Machine-learning estimates, not calculations

{"formula": "Pm-3m TaIr3(100) on Fm-3m Pt(111)", "xc": "ML-predicted r2SCAN+rVV10", "work of separation [J/m²]": 5.88}